* rhombohedral dilanthanum tritelluride (La2Te3) (space group R-3m, no. 166): ML-r²SCAN+D4 modulus of rigidity 10 GPa
* GdFeIr (space group P-62m), (10-10) surface: ML-r2SCAN E_vac − E_F 3.1 eV
* orthorhombic Li4HfMn3O10(100) slab (space group P212121, no. 19): ML-r²SCAN+U+rVV10 E_vac − E_VBM 5.8 eV
* TaNiRhCu (space group I-4m2): ML-r2SCAN modulus of rigidity 88 GPa
* hexagonal LiScS2 (space group P63/mmc, no. 194): ML-HSE06 clamped-ion dielectric permittivity ε(∞) 5.8
* a-Si0.88Ca0.12O0.24N1.09: ML-r²SCAN+rVV10 (remark: a learned potential made the glass) formation energy per atom -1.4 eV per atom
* vacancy-ordered layered perovskite caesium bismuth bromide, Th(Bi), growth conditions giving the lowest defect formation energy: ML-r²SCAN+rVV10 with HSE06 band edges (remark: further charges may be stable) formation energy for E_F in the middle of the band gap 0.2 eV
* Rb2KUTe4 (space group P2/m): ML-r2SCAN clamped-ion dielectric permittivity ε(∞) 6.5